Crystal	Symmetry	Method	Surface energy [J/m2]
(11-23) MnIr3Te6 surface	R-3	ML-DFT-r2SCAN	0.64
(110) MgScIn2Au4 surface	I4/mmm	ML-DFT-r2SCAN	0.76
(0001) K4NaCe3O8 surface	R-3m	ML-DFT-r2SCAN	0.44
(101) CaZnAl surface	Pnma	ML-DFT-r2SCAN	0.74
(110) HfAl3V3Zn surface	P-1	ML-DFT-r2SCAN	1.90
(102) Au3Ga(TaO2)4(TaO3)16 surface	P-1	ML-r2SCAN+rVV10	1.35
(101) Lu2BeS4 surface	Pnma	ML-DFT-r2SCAN	0.79
(01-12) ScCd15 surface	R3m	ML-DFT-r2SCAN	0.62
(311) Pd15AgBi4 surface	P4/mmm	ML-DFT-r2SCAN	1.18
(110) V5FeIr4 surface	P4/mmm	ML-DFT-PBEsol	2.85
(001) Ti5Co4Ge surface	C2/m	ML-DFT-r2SCAN	2.16
(10-12) Cs3P2Br9 surface	P-3m1	ML-r2SCAN+rVV10	0.21